Compound  Symmetry  Case  Functional  Remark  Result
Na₇O₂Br₂Cl  I4/mmm, no. 139  -  ML-DFT-r2SCAN  -  effective mass of holes 6 m0
Ga₂Si₁₀Ge₅PdPt₉  F-43m, no. 216  -  ML-DFT-r2SCAN  -  E_form -0.5 eV atom⁻¹
TlAlF₄ (001)/BiOCl (001)  -  -  ML-r²SCAN+rVV10  this method failed a lab check  work of separation per unit area 0.2 J/m2
Hf2Pd6ZnSi  C2/m  -  ML-DFT-r2SCAN  -  estimated band-gap energy 0.0 eV
CsNa2PaO4  P21/c  -  ML-DFT-r2SCAN  -  me* 11 m0
a-Te₅₁Sb₂₆Se₂₃  -  -  ML-DFT-r2SCAN  a learned potential made the glass  zero-frequency dielectric constant 39
a-As₃₇Se₃₅Ga₂₀Si₈  -  -  ML-r²SCAN+rVV10  a learned potential made the glass  Young's modulus E 33 GPa
WOsBi4  P21/c  -  ML-r²SCAN+rVV10  -  E_form 0.3 eV atom⁻¹
Y4C2Te  Cmcm  (130) surface  ML-DFT-r2SCAN  -  surface energy per unit area 0.8 J/m2
ZnTe (001) contacted by NbIr  -  -  ML-r²SCAN with HSE06 band edges  this method failed a lab check  n-type barrier height 1.4 eV
PtSe₂  P6₃mc, no. 186  at 300 K  ML-r²SCAN+rVV10  -  lattice thermal conductivity κl in the absence of isotopic disorder 43 W/mK
NbIn₂AsS₆  P2, no. 3  -  ML-r²SCAN+rVV10  -  E_form -0.7 eV atom⁻¹
Re(0001) on SrF2(111) (fluorite structure)  -  -  ML-r²SCAN+rVV10 with HSE06 band edges  -  n-type barrier height 3.4 eV
Ca8In2Ga3  Cmmm  -  ML-DFT-r2SCAN  -  Drude plasma frequency 2.3 eV
bilayer ZrTe₂  -  -  ML-r²SCAN+rVV10  this method failed a lab check  separation energy per unit area 0.32 J/m2
LuOCl  P4/nmm, no. 129  -  ML-r²SCAN and r²SCAN+rVV10  -  ε(0) 15